# Surrogate-model predictions for real and hypothetical materials

Q: What does ML-HSE06 give for PaInO4 (No. 84)?
A: The predicted band gap is 4.2 eV.

Q: What does ML-HSE06 give for MgS2O7 (magnesium pyrosulfate) (No. 113)?
A: The predicted band gap is 7.6 eV.

Task: estimate the ML-HSEsol result for TaSc4Cs4P7O28 (No. 1).
Answer: predicted band gap 5.6 eV

Q: What does ML-HSE06 give for Cs3GeF7 (No. 127)?
A: The predicted band gap is 6.7 eV.

Task: estimate the ML-HSE06 result for Mg(BC4N4)2·2H2O (No. 122).
Answer: predicted band gap 7.0 eV

Q: What does ML-HSE06 give for Ga4CdMgS8 (No. 81)?
A: The predicted band gap is 3.5 eV.

Task: estimate the ML-HSE06 result for K4Mg2GeSn (C2/m).
Answer: predicted band gap 0.2 eV

Task: estimate the ML-HSE06 result for BaSbO4B (No. 33).
Answer: predicted band gap 4.6 eV

Q: What does ML-HSE06 give for Sn3Mn10Ti6As3O34 (No. 1)?
A: The predicted band gap is 2.2 eV.

Q: What does ML-HSE06 give for NbScLa2O7 (No. 29)?
A: The predicted band gap is 4.8 eV.

Q: What does ML-HSE06 give for Eu2K2B8O5 (No. 186)?
A: The predicted band gap is 0.9 eV.

Task: estimate the ML-HSE06 result for Ti5B2Se (I4/mcm).
Answer: predicted band gap 0.0 eV

Task: estimate the ML-HSE06 result for ScNdCe2Cs2I9 (No. 2) (remark: 4f levels left out).
Answer: predicted band gap 0.6 eV

Q: What does ML-HSE06 give for SnGePt2S4O4 (No. 10)?
A: The predicted band gap is 1.9 eV.

Task: estimate the ML-HSE06 result for MgYCaLiS4 (No. 10).
Answer: predicted band gap 3.0 eV

Q: What does ML-HSE06 give for AgSr2S2F15 (No. 72)?
A: The predicted band gap is 3.8 eV.